{"formula": "amorphous Si89Y11 oxynitride with 6% N", "xc": "ML-DFT (r2SCAN)", "remark": "a learned potential made the glass", "static dielectric constant": 5.22}